Estimates for ideal, clean interfaces

When delafossite PtCoO2(0001)/trigonal Ta2C(0001) is calculated with estimated r²SCAN+rVV10, the work of separation per unit area is 7.47 J/m².
When bcc W(110)/tetragonal AgAlS2(110) is calculated with estimated r²SCAN+rVV10 (remark: this method failed a lab check: work of separation), the work of separation per unit area is 2.18 J/m².
When P63/mmc K3Sb(10-10) on P63mc AlN(0001)A is calculated with estimated r²SCAN+rVV10, the work of separation per unit area is 1.07 J/m².
We ran estimated r²SCAN+rVV10 on bcc Li(111)/trigonal CaMg2Bi2(0001) (remark: this method failed a lab check: work of separation) and found that its work of separation per unit area is 1.24 J/m².
When Ru(0001)/NiSi(011) (MnP type) is calculated with estimated r²SCAN+rVV10 (remark: this method has passed no lab check, and failed one on pairs that react), the interface separation energy is 4.37 J/m².
When tetragonal Mn2Au(110)/fcc Ag(100) is calculated with estimated r²SCAN+rVV10, the work of separation per unit area is 2.09 J/m².
We ran estimated r²SCAN+rVV10 on hcp Os(10-10)/cubic LaCd(110) and found that its work of separation per unit area is 3.63 J/m².
We ran estimated r²SCAN+rVV10 on tetragonal Hf2Si(001)/cubic GaN(110) (remark: this method failed a lab check: work of separation) and found that its work of separation per unit area is 3.49 J/m².
We ran estimated r²SCAN+rVV10 on hexagonal WB2(0001)/fcc Pt(111) and found that its work of separation per unit area is 5.81 J/m².
We ran estimated r²SCAN+rVV10 on tetragonal Mn2Au(110)/tetragonal Sm2O2Te(102) (remark: this method failed a lab check: work of separation) and found that its work of separation per unit area is 1.19 J/m².
We ran estimated r²SCAN+rVV10 on Cmcm CaSO4(100) on R-3 CrI3(0001) and found that its work of separation per unit area is 0.21 J/m².
When orthorhombic Mo2C(010)/orthorhombic Cu3Ge(100) is calculated with estimated r²SCAN+rVV10, the work of separation per unit area is 3.54 J/m².
When fcc Ni(110)/hexagonal perovskite Ba5Ta4O15(0001) is calculated with estimated r²SCAN+rVV10 (remark: this method failed a lab check: work of separation), the work of separation per unit area is 0.86 J/m².
We ran estimated r²SCAN+rVV10 on C15 YPt2(100)/tetragonal NbP(001) and found that its work of separation per unit area is 3.62 J/m².
When P-62m TaN(11-20) on P42/mnm MnO2(100) is calculated with estimated r²SCAN+rVV10 (remark: this method failed a lab check: work of separation), the work of separation per unit area is 2.3 J/m².
We ran estimated r²SCAN+rVV10 on Fddd Ag2SeO4(001) on Fd-3m ZnGa2O4(111) and found that its work of separation per unit area is 1.57 J/m².
We ran estimated r²SCAN+rVV10 on cubic PdCu3(110)/tetragonal ZrO2(001) (remark: this method failed a lab check: work of separation) and found that its work of separation per unit area is 1.28 J/m².
We ran estimated r²SCAN+rVV10 on tetragonal HfO2(001)/rock-salt NaI(100) and found that its work of separation per unit area is 0.34 J/m².
We ran estimated r²SCAN+rVV10 on palmierite-type Sr3V2O8(01-12)/α-SnWO4(010) and found that its work of separation per unit area is 0.54 J/m².
We ran estimated r²SCAN+rVV10 on fcc Th(111)/hexagonal Tm(0001) and found that its work of separation per unit area is 2.48 J/m².
We ran estimated r²SCAN+rVV10 on P63/mmc Hf3Al3C5(0001) on P6/mmm HfB2(11-20) and found that its work of separation per unit area is 3.33 J/m².
We ran estimated r²SCAN+rVV10 on cubic MgAg(110)/tetragonal YSi2(103) and found that its work of separation per unit area is 1.56 J/m².
We ran estimated r²SCAN+rVV10 on P4/nmm ZrS(001) on Fm-3m Yb(100) and found that its work of separation per unit area is 1.09 J/m².
When Fd-3m CoCr2O4(100) on Pnma PrScO3(100) is calculated with estimated r²SCAN+rVV10, the work of separation per unit area is 2.39 J/m².